Calculated results with some random noise added

Within approximate HSE06, a complex of Y substituting for Al and Zn replacing an Al atom in alpha-Al2O3 is found to have a fixed-charge binding energy (q = -1) of -0.06 eV.
Sc at a Hf site paired with W substituting for Hf in HfZrO4 [Pc] (an ordered alloy) was studied in approximate HSE06, where its binding energy of the -1 complex equals -0.09 eV.
An extra, interstitial F atom beside Mg substituting for In in bixbyite In2O3 [Ia-3] was studied in approximate HSE06 (remark: Mg_In–F_i(0) can rearrange into a lower defect; Mg_In–F_i can rearrange into a lower defect; F_i can rearrange into a lower defect), where its binding energy (positive if they attract) (between neutral defects) equals 0.33 eV.
The N_i-N_i complex in monoclinic HfO2 was studied in approximate HSE06 (remark: N_i–N_i(-6) can rearrange into a lower defect; N_i–N_i(-6) is lower with its parts further apart; the host may rearrange around N_i–N_i(-6); N_i–N_i(-6) may not be converged; N_i(-3) can rearrange into a lower defect; the host may rearrange around N_i(-3); N_i can rearrange into a lower defect), where its defect-pair binding energy for N_i(-3) + N_i(-3) → N_i–N_i(-6) equals -1.64 eV.
Within approximate HSE06, F on the C sublattice and a single N atom replacing C on neighbouring sites in 4H-SiC is found to have a binding energy of the 0 complex of 0.86 eV.
Within approximate HSE06, F at a site normally held by O adjacent to Hf substituting for Ga in beta-Ga2O3 [C2/m] is found to have a binding energy (attraction positive) for F_O(+1) + Hf_Ga(+1) → F_O–Hf_Ga(+2) of -0.69 eV.
Within approximate HSE06, the first-neighbour pair formed by the Ge_Al substitutional defect and Mg occupying one Al site in 2H-AlN is found to have a neutral binding energy of 4.98 eV.
Within approximate HSE06, substitutional phosphorus on the silicon sublattice paired with a hydrogen atom at an interstitial site in silicon is found to have a binding energy for P_Si(+1) + H_i(-1) → P_Si–H_i(0) of 1.06 eV.
F on O's site next to Ge on Si's site in α-quartz SiO2 was studied in approximate HSE06, where its defect-pair binding energy for F_O(-1) + Ge_Si(0) → F_O–Ge_Si(-1) equals 1.87 eV.
Within approximate HSE06, Fe on Ga's site next to interstitial F in wurtzite GaN (remark: Fe_Ga–F_i can rearrange into a lower defect; F_i can rearrange into a lower defect) is found to have a E_B (neutral) of 0.38 eV.
Within approximate HSE06, an extra H atom between lattice sites and one Li atom in place of a host Mg atom on neighbouring sites in rock-salt MgO is found to have a binding energy for Li_Mg(-1) + H_i(+1) → Li_Mg–H_i(0) of 1.65 eV.